Approximate values from a learned model for real and hypothetical materials (not simulated directly)

compound; symmetry; case; method; remark; result
Pd3Be on amorphous HfO2 with 2 O/nm² between them; -; -; ML-r2SCAN meta-GGA; a learned potential made the glass; rigid work of separation 2.61 J/m²
Mg₄Sr₃BaSi₄(102); I-4m2, #119; -; ML-DFT (PBEsol); -; work function 2.93 eV
Pb₀.₅Ca₀.₅SnO₃/Ag₀.₅K₀.₅TaO₃ heterojunction on a (001) BiScO₃ substrate; -; -; an ML model of a dielectric-dependent hybrid+SOC; this method failed a lab check; conduction-band edge of the second layer above that of the first layer -0.29 eV
InSb–amorphous Ta₀.₉Al₀.₁O₂.₄ interface; -; -; ML-r²SCAN with hybrid band edges; "a learned potential made the glass; this method failed a lab check"; CBO (insulator relative to the semiconductor) 2.41 eV
barium antimonate; C2/c, #15; oxygen-site nitrogen (N_{O}); an ML model of the study of a defect (r²SCAN, against HSE06's band edges); further charges may be stable; energy of formation of the defect with the Fermi energy at the gap centre, in the growth limit that favours it 3.86 eV
oP₁₀-CrB₄ (001) contact on trigonal Pr₂O₂Se (0001); -; -; ML-r²SCAN+rVV10 with HSE06 band edges; "this method failed a lab check; 4f levels left out"; n-type barrier height 1.12 eV
spinel Ir₂LiO₄(100); -; -; ML-r2SCAN meta-GGA; -; work function 4.74 eV
Ba₅TeH₄S₂O₁₂; P2₁, #4; -; ML-HSE06 hybrid DFT; -; estimated energy gap 4.69 eV
Tm3W3Ga8; Immm; (130) surface; ML-r2SCAN meta-GGA; -; surface energy γ 1.56 J/m²
AgNiF₅; P-1, #2; -; ML-HSE06 hybrid DFT; -; estimated energy gap 1.84 eV
BiPS4; Ibca; F on S's site, in the growth that favours it most; ML-r²SCAN+rVV10 with HSE06 band edges; further charges may be stable; E_form (EF at midgap) 0.03 eV
cubic ScPtSb (110) deposited on orthorhombic Zn₂SnO₄ (001) [spinel (100)], coincidence cell 3; -; -; ML-r²SCAN+rVV10 with HSE06 band edges; -; valence-band edge of the film above that of the substrate 2.99 eV
GaSb/Zn₀.₅Cd₀.₅S₀.₁₈₇₅Se₀.₃₇₅Te₀.₄₃₇₅ heterojunction on a (001) InP substrate; -; -; ML-HSE06+SOC; this method failed a lab check; conduction-band edge of the second layer above that of the first layer -0.42 eV
K₂H₂Se(001); C2/c, #15; -; ML-r2SCAN meta-GGA; -; ionization energy 4.05 eV
Sc₂GeSe₅; Fmm2, #42; at 300 K; ML-r2SCAN meta-GGA; -; kL (no isotope scattering) 2.71 W/m-K
HfN on a 3C-SiC (110) substrate; -; -; ML-r2SCAN meta-GGA; -; interfacial energy 1.84 J/m²